# Machine-learning estimates for materials that may not exist (not first-principles results)

According to ML-r2SCAN+rVV10, amorphous silicon niobium zirconium oxide (Si0.68Nb0.23Zr0.09O2.115) (remark: a learned potential made the glass) has a density of 2.90 g/cm³.
According to ML-r2SCAN+rVV10, amorphous Sn27In27Mg23Zn23 oxide (remark: a learned potential made the glass) has a density of 5.90 g/cm³.
According to ML-r2SCAN+rVV10, amorphous Zr53Y27Si17B3 oxide (remark: a learned potential made the glass) has a density of 4.86 g/cm³.
At the ML-r2SCAN+rVV10 level, amorphous Ge18In19Se63 (remark: a learned potential made the glass) shows a density of 4.88 g/cm³.
At the ML-r2SCAN+rVV10 level, amorphous Sb65Ga30Sn5 oxide (remark: a learned potential made the glass) shows a density of 5.78 g/cm³.
According to ML-r2SCAN+rVV10, amorphous S-Te-As (38 at.% Te and 8 at.% As, balance S) (remark: a learned potential made the glass) has a density of 4.00 g/cm³.
At the ML-DFT (r2SCAN) level, amorphous C-Al-B (39 at.% Al and 12 at.% B, balance C) (remark: a learned potential made the glass) shows a density of 3.73 g/cm³.
According to ML-r2SCAN+rVV10, amorphous S-W-As (29 at.% W and 9 at.% As, balance S) (remark: a learned potential made the glass) has a density of 6.08 g/cm³.
At the ML-DFT (r2SCAN) level, amorphous Co67O9Si24 (remark: a learned potential made the glass) shows a density of 7.33 g/cm³.
According to ML-r2SCAN+rVV10, amorphous In-Te-Hf (21 at.% Te and 7 at.% Hf, balance In) (remark: a learned potential made the glass) has a density of 6.75 g/cm³.
At the ML-r2SCAN+rVV10 level, amorphous Te-P (4 at.% P, balance Te) (remark: a learned potential made the glass) shows a density of 5.67 g/cm³.
According to ML-r2SCAN+rVV10, amorphous B-S-Sb-Te (25 at.% S, 10 at.% Sb and 10 at.% Te, balance B) (remark: a learned potential made the glass) has a density of 3.95 g/cm³.
At the ML-DFT (r2SCAN) level, amorphous W-Ni (18 at.% Ni, balance W) (remark: a learned potential made the glass) shows a density of 16.65 g/cm³.
According to ML-r2SCAN+rVV10, amorphous Te-Se-Ge-Ga (14 at.% Se, 13 at.% Ge and 8 at.% Ga, balance Te) (remark: a learned potential made the glass) has a density of 5.31 g/cm³.
According to ML-r2SCAN+rVV10, amorphous LaHfON (29.6 at.% La, 9.4 at.% Hf, 56.7 at.% O and 4.3 at.% N) (remark: a learned potential made the glass) has a density of 6.93 g/cm³.
According to ML-r2SCAN+rVV10, amorphous Sb45Mg43Fe12 oxide (remark: a learned potential made the glass) has a density of 5.07 g/cm³.